monoclinic NaCa3Cu5SnPd9 in No. 10, (001) slab
functional: ML-r2SCAN
workfunction: 3.3 eV

monoclinic NaTm2Zn3Hg12Ru in No. 7
functional: ML-r2SCAN
intraband plasma frequency: 3.4 eV